Task: estimate the ML-r2SCAN+rVV10 result for a-Te–Al–Bi–Ge–O (23 at.% Te, 4.5 at.% Al, 4.2 at.% Bi, 3.1 at.% Ge and 65.2 at.% O) (remark: a learned potential made the glass).
Answer: ρ 5.60 g/cm^3

Task: estimate the ML-r2SCAN+U result for Ti2Fe4BaO11 (C2/c) (absolute temperature 300 K).
Answer: isotopically pure lattice thermal conductivity 3.5 W m⁻¹ K⁻¹